Approximate values: calculated results with some random noise added.

Question: For diffusion of the Mg_Ni-V_Ni complex in Ni, what is the diffusion activation energy in approximate r2SCAN? Answer: about 2.7 eV.
The metastable transition level ε(0/+) measured from the VBM for Be on Al's site next to Be on Al's site in wurtzite AlN (P63mc) (remark: the host may rearrange around Be_Al–Be_Al(+1)), according to approximate r2SCAN, is about 0.6 eV.
The approximate r2SCAN monovacancy formation energy for diffusion of the Au_Nb-V_Nb complex in Nb is 2.90 eV.
For the highest TS energy among impurity hops of diffusion of the N_O-V_O complex in bixbyite In2O3 (+1 charge state), approximate HSE06 yields 1.29 eV.
